Estimated by a model fitted to DFT

With ML-r²SCAN+rVV10, we obtain for Ni3Si(111) covered by Ta3AlC2(0001) a work of separation (WoS) of 5.2 J/m^2.
Calculations on BaPd(111) covered by Mo3B2(100) with ML-r²SCAN+rVV10 yield a work of separation (WoS) of 2.7 J/m^2.
Calculations on P63/mmc Ti2GaN(0001) on Fd-3m LuIr2(110) with ML-r²SCAN+rVV10 yield a work of separation (WoS) of 5.3 J/m^2.
With ML-r²SCAN+rVV10, we obtain for Pa-3 PtP2(100) on P4/nmm ThOTe(001) a work of separation (WoS) of 1 J/m^2.
Calculations on YRh2(111) covered by YSb(100) with ML-r²SCAN+rVV10 yield a work of separation (WoS) of 2.1 J/m^2.
Calculations on GaS(0001) covered by Co2B(211) with ML-r²SCAN+rVV10 (remark: this method failed a lab check: work of separation) yield a work of separation (WoS) of 0.5 J/m^2.
With ML-r²SCAN+rVV10, we obtain for bcc W(110) covered by Ni3Sn4(100) a work of separation (WoS) of 3.6 J/m^2.
Calculations on I4/mmm TiAl3(101) on P63mc PbI2(0001) [4H polytype] with ML-r²SCAN+rVV10 (remark: this method failed a lab check: work of separation) yield a work of separation (WoS) of 0.9 J/m^2.